Estimated by a model fitted to DFT

Compound  Functional  Remark  Ideal work of separation (W_sep) [J/m2]
Nb3Si2(111) on a BiNbO4(010) substrate  surrogate r²SCAN+rVV10  this method failed a lab check: work of separation  1.9
PaN(100) on a BaTe(100) substrate  surrogate r²SCAN+rVV10  this method failed a lab check: work of separation  0.8
TaB2(0001) on an AlInP2(100) [zincblende (110)] substrate  surrogate r²SCAN+rVV10  this method failed a lab check: work of separation  2.9
TaB2(0001) on a RbErO2(0001) substrate  surrogate r²SCAN+rVV10  this method failed a lab check: work of separation  0.5